These calculated values have been blurred a little, so none is exact.

Approximate HSE06 + spin-orbit coupling E_seg (bulk → site) for In for Si in plane 3 (site 1, with 3 Ge and 1 Si as neighbours) at a contact of amorphous Ti0.50(Si,Ge)0.50 on Si0.5Ge0.5, sample 4: about -0.74 eV.
At the approximate r²SCAN level, the single-vacancy formation energy for migration of the Ti(Au)–Vac(Au) pair in fcc gold is 0.5 eV.
[approximate r2SCAN+rVV10 with HSE06 band edges] The valence band lineup (bottom layer measured from the top layer) for a LaOCl/PbFI van der Waals heterostructure (remark: this method failed a lab check: barrier for holes) is about 1.01 eV.
Based on approximate r2SCAN+rVV10 with HSE06 band edges, the valence band lineup (bottom layer measured from the top layer) for an In2Se3-tet/arsenene van der Waals heterostructure (remark: this method failed a lab check: barrier for holes) is estimated at about -0.05 eV.
